Machine-learning estimates, not calculations

P-3m1 Ta2C(0001) on P4/mmm BaNb7O9(001) by surrogate r2SCAN+rVV10 -> work of separation W<sub>sep</sub> 2.01 J/m²